Throughout this document, values are a machine-learned model's estimates of what the named functional would produce, not calculations or measurements. Some random noise has been added.

We consider one N atom in place of a host Si atom at the interface of Si(111) with an overlayer of Sr (fcc) (remark: an idealized interface), for which the estimated r2SCAN interfacial segregation energy (energy at the preferred interface site, taking the semiconductor interior as zero) is about -2.0 eV.
The predicted interfacial dopant segregation energy for a single Ni interstitial at an interface site in the Sc5Si3 (Mn5Si3 type)/Ge(001) stack (remark: an idealized interface), using estimated r2SCAN, is about -2.4 eV.
The predicted pair binding energy for a single Sb atom replacing Si adjacent to the Pt interstitial in SiGe (remark: all defects neutral), using estimated HSE06, is 0.6 eV.
For reference, the estimated r2SCAN segregation energy (minimum dopant energy over interface sites minus its energy within the semiconductor) for interstitial Sc placed at the Ca (fcc)-on-Si(001) interface (remark: an idealized interface) is -1.3 eV.
Next is andalusite-type Al2SiO5(101) coated with Pt(111), with a sheet density of 1.3e15 S atoms per cm² at the boundary (remark: this method failed a lab check: a work of adhesion's change between two substrates), where estimated r2SCAN+rVV10 puts the relaxed separation energy per unit area at 0.26 J/m2.
This section concerns the Se_O substitutional defect next to H at an interstitial site in MgO (Fm-3m) (remark: all defects neutral), whose pairwise binding energy in estimated HSE06 is about 0.5 eV.
What does estimated r2SCAN give for the minimum segregation energy (interface minus semiconductor interior, at the most favourable site) of a substitutional Ga atom at the ZrOs/Si(001) interface (remark: an idealized interface)? -0.85 eV.
Within estimated r2SCAN, the best-site segregation energy for P at a site normally held by Si at the boundary between Si(110) and a film of Ni2Ge (remark: an idealized interface) comes to about -0.6 eV.
